Machine-learning estimates, not calculations

compound, symmetry, system, method, remark, result
β-Ga2O3, C2/m, Cd replacing a Ga atom next to a F atom at an interstitial site, estimated HSE06, -, energy released by the reaction Cd_Ga(-1) + F_i(-1) → Cd_Ga–F_i(-2) -0.07 eV
zinc-blende GaAs, F-43m, C on As's site next to interstitial N, ML-predicted HSE06, -, neutral-state association energy 1.51 eV
wurtzite ZnO, -, substitutional N on the O sublattice next to a N atom at an interstitial site, surrogate HSE06, -, pair binding energy for a Fermi level at mid-gap 1.61 eV
cubic In2O3, -, nearest-neighbour configuration of N at a site normally held by O and the Cu_i defect, estimated HSE06, -, complex binding energy for total charge +4 -0.86 eV
beta-Si3N4, -, Te_N substitutional defect and Re occupying one Si site on neighbouring sites, ML-HSE06, shallow levels aren't counted, (-2/-3) level measured from the valence band maximum 5.71 eV
wurtzite GaN, -, "nearest-neighbor pair of an extra, interstitial cobalt atom and silicon at a nitrogen site", ML-estimated HSE06, -, binding energy (positive if they attract) (Fermi level at mid-gap) 1.34 eV
alpha-Al2O3, R-3c, complex of a hafnium atom occupying an aluminum site and a potassium atom at an interstitial site, ML-HSE06, shallow levels aren't counted, ε(-1/-2) − E_V 7.75 eV
α-Ge, -, one Li atom in place of a host Ge atom and the H_i defect side by side, ML-predicted HSE06, -, Fermi-level-dependent binding energy at mid-gap 1.38 eV
2H-AlN, -, complex of the Fe_Al substitutional defect and an empty Al lattice site at nearest-neighbour separation, surrogate HSE06, -, energy released by the reaction Fe_Al(0) + v_Al(+1) → Fe_Al–v_Al(+1) 0.19 eV
"Hf0.5Zr0.5O2 in hafnia's polar orthorhombic form, with Hf and Zr in alternate (001) planes", -, 1NN complex of Fe at a site normally held by Hf with interstitial Be, ML-estimated HSE06, -, association energy for Fe_Hf(-1) + Be_i(+2) → Fe_Hf–Be_i(+1) 0.88 eV
molybdenite (MoS2), P63/mmc, F_S-Li_Mo pair, ML-predicted HSE06, shallow levels aren't counted, thermodynamic charge transition level (-1/-2) from the valence band 0.68 eV
ZrSiO4, I41/amd, complex of In substituting for Si and Y on the Zr site, ML-estimated HSE06, -, binding energy (positive if they attract) (between neutral defects) 0.4 eV
HfO2, -, "Cd_Hf + V_Hf complex [-6], monoclinic", ML-predicted r2SCAN, -, long-range migration barrier 2.39 eV
CdTe, F-43m, "Br interstitial carrying total charge +1, zinc-blende", ML-r2SCAN, -, rate-limiting migration barrier 0.58 eV
4H-SiC, -, single Cl atom replacing C paired with Mg substituting for C at nearest-neighbour distance, ML-predicted HSE06, -, pair binding energy (Cl_C(+2) + Mg_C(-1) → Cl_C–Mg_C(+1)) 2.79 eV
rhombohedral perovskite LaAlO3, -, As_La-Mg_Al complex, estimated HSE06, -, association energy for As_La(0) + Mg_Al(-1) → As_La–Mg_Al(-1) 0.34 eV